Output of a DFT surrogate for known or invented materials (not simulated directly)

amorphous Al50Zr40Si10 oxide was studied in ML-r2SCAN with HSE06's shift (remark: a learned potential made the glass; this method failed a lab check), where its estimated Tauc gap equals 5.47 eV.
Within ML-r2SCAN with HSE06's shift, Ti–La–Ge–O glass (18.2 at.% Ti, 13.9 at.% La, 3.6 at.% Ge and 64.3 at.% O) (remark: a learned potential made the glass; this method failed a lab check) is found to have an estimated Tauc gap of 4.46 eV.
Y–Al–La–O glass (30 at.% Y, 6 at.% Al, 4 at.% La and 60 at.% O) was studied in ML-r2SCAN with HSE06's shift (remark: a learned potential made the glass; this method failed a lab check), where its estimated Tauc gap equals 5.36 eV.
Nb–Ba–O–N glass (23.2 at.% Nb, 19.8 at.% Ba, 15.4 at.% O and 41.6 at.% N) was studied in ML-r2SCAN with HSE06's shift (remark: a learned potential made the glass; this method failed a lab check), where its estimated Tauc gap equals 3.08 eV.